To the reader: each result here is what a machine-learned model estimates the named functional would give, not a calculation or measurement. Some random noise has been added.

If ML-r2SCAN is used for the amorphous Ta0.7La0.3O2.2/Si(001) heterointerface hosting Cl at an interstitial site (remark: an idealized interface; a learned potential made the glass), the resulting interfacial dopant segregation energy is about -4.72 eV.
The dopant segregation energy (positive if the dopant prefers the semiconductor interior to every interface site) obtained with ML-r2SCAN for the Pd_i defect at the amorphous B0.9Hf0.1O1.55/Si(001) interface (remark: an idealized interface; a learned potential made the glass) is about -0.4 eV.
As for the H-on-O substitution immediately neighbouring Na occupying one Ge site in rutile GeO2, the pair binding strength (energy by which the neutral pair lies below its separate neutral constituents) with ML-HSE06 comes out at 2.53 eV.
This section concerns the 1NN complex of Re substituting for Zr with a single Cr interstitial in monoclinic ZrO2, whose binding energy (neutral pair relative to its separate neutral parts, positive if bound) in ML-HSE06 is about 5.2 eV.
ML-r2SCAN work of separation (relaxed separated slabs minus the joined interface, per unit area, with the impurity on its preferred side) for the Ni(111)/wurtzite-type AlN(10-10) junction incorporating 6.5e14 atoms/cm² of Cl (remark: not checked against measurements): about 0.24 J/m².
For the pair binding energy (energy of the isolated neutral defects minus that of the neutral pair) of one Co atom in an interstitial position as a nearest neighbour of the N-on-O substitution in BeO (P63mc), ML-HSE06 yields 7.2 eV.
If you need the overall binding energy for a monovacancy with one Be and one Ga substituted in its first shell in Si (Fd-3m) (remark: all defects neutral), ML-HSE06 gives about 2.86 eV.
Result for an interstitial Ta atom in the interfacial region of Sr/SiGe(001) (remark: an idealized interface), ML-r2SCAN level, interfacial segregation energy (energy at the preferred interface site, taking the semiconductor interior as zero): -1.9 eV.
